| Crystal | Method | Remark | Work of separation [J/m2] |
|---|---|---|---|
| Th(111)/InGaO3(0001) junction | ML-r²SCAN+rVV10 | this method failed a lab check | 3.57 |
| Gd3NbO7(100)/CaPdF6(11-20) junction | ML-r²SCAN+rVV10 | this method failed a lab check | 1.58 |
| CuAl(11-2)/CdF2(111) junction | ML-r²SCAN+rVV10 | this method failed a lab check | 1.30 |
| BaSe(100)/TlSbTe2(10-11) junction | ML-r²SCAN+rVV10 | this method failed a lab check | 0.40 |